Calculated results with some random noise added

According to approximate HSE06, Ti occupying one Hf site and a single Li interstitial on neighbouring sites in monoclinic HfO2 has a transition level above valence band (+1/0) of 3.6 eV.
At the approximate HSE06 level, a Ca_Zr substitution paired with an oxygen vacancy in baddeleyite (ZrO2) shows a complex binding energy, Ca_Zr(-2) + v_O(+2) → Ca_Zr–v_O(0) of 1.91 eV.
According to approximate HSE06, one C atom in place of a host Si atom immediately neighbouring Sn on the Si sublattice in diamond cubic Si (Fd-3m) has an energy lowering upon pairing, C_Si(0) + Sn_Si(0) → C_Si–Sn_Si(0) of 0.37 eV.
At the approximate HSE06 level, the Na_Sn-V_O pair in α-SnO (remark: at or just beyond a band edge in HSE06) shows a transition level above valence band (+1/-1) of 0.33 eV.
According to approximate HSE06, the Mn_Ga substitutional defect directly beside a vacancy on the N sublattice in wurtzite GaN (P63mc) has a complex binding energy, Mn_Ga(-1) + v_N(+1) → Mn_Ga–v_N(0) of 1.37 eV.
According to approximate HSE06, a complex of an Al_Si substitution and a B_Si substitution in 3C-SiC (F-43m) (remark: Al_Si(0) may not be converged) has a charge-neutral pair binding energy of -0.14 eV.
According to approximate r2SCAN, interstitially diffusing W [+2] in Hf0.5Zr0.5O2 in hafnia's polar orthorhombic form, with Hf and Zr in alternate (001) planes has an energy barrier for diffusion (excluding formation) (along [0 0 1]) of 2.89 eV.
At the approximate r2SCAN level, mobile interstitial Cu in charge state +1 in Al2O3 (corundum) shows a long-range migration barrier (within the (0 0 1) plane) of 1.94 eV.
According to approximate HSE06, Ge on La's site next to interstitial O in hexagonal La2O3 has a binding energy associated with Ge_La(+1) + O_i(-2) → Ge_La–O_i(-1) of 1.25 eV.
At the approximate r2SCAN level, F_O bound to a nearest-neighbour O vacancy with charge +3 in TiO2 (I41/amd) (anatase) (remark: The guest and the vacancy have formal charges of one sign, so they may repel, and be kept together only by the definition; The lowest form's or the saddle's largest moves, in the smaller cell and then in HSE06, add up to over 0.8 Å, so HSE06's value is less sure) shows an activation energy for migration (in all three dimensions) of 1.52 eV.
At the approximate HSE06 level, a single Sn atom replacing In paired with a vacancy on the As sublattice at nearest-neighbour distance in CuAu-I ordered InGaAs2 (an ordered alloy) shows a binding energy (positive if they attract) (Sn_In(+1) + v_As(+1) → Sn_In–v_As(+2)) of -0.59 eV.
At the approximate HSE06 level, the nearest-neighbour pair of the S_N substitutional defect and an empty N lattice site in BN (F-43m) (remark: S_N–v_N can rearrange into a lower defect) shows a +2/+1 level, VBM-referenced of 3.35 eV.
At the approximate HSE06 level, the nearest-neighbour pair of a vacancy left by a missing O atom and Sn at a site normally held by In in bixbyite In2O3 shows a +3/+1 thermodynamic level (from VBM) of 2.03 eV.
At the approximate r2SCAN level, chlorine migration by the interstitial mechanism in Y3Al5O12 (Ia-3d) (garnet, charge +1) shows a diffusion barrier (in all three dimensions) of 1.61 eV.
At the approximate HSE06 level, the Cl_S-Cl_S complex in bulk 2H-MoS2 shows a (+1/0) level measured from the valence band maximum of 0.65 eV.
At the approximate HSE06 level, the Ga monovacancy next to Mg at a site normally held by Ga in β-Ga2O3 (remark: Mg_Ga–v_Ga(-3) may not be converged; Mg_Ga–v_Ga can rearrange into a lower defect) shows a -2/-3 level, VBM-referenced of 2.1 eV.
At the approximate HSE06 level, substitutional phosphorus on the silicon sublattice beside phosphorus on the silicon site in quartz (SiO2) (P3221) shows an association energy for P_Si(+1) + P_Si(+1) → P_Si–P_Si(+2) of -1.49 eV.
At the approximate HSE06 level, O at a site normally held by As and Mg at a site normally held by Ga side by side in zinc-blende GaAs shows a pair binding energy (Mg_Ga(-1) + O_As(0) → Mg_Ga–O_As(-1)) of 1.19 eV.
At the approximate HSE06 level, the In_Zn-Li_Zn pair in zinc-blende ZnSe (F-43m) shows a pair binding energy for a Fermi level at the conduction band's bottom of 0.36 eV.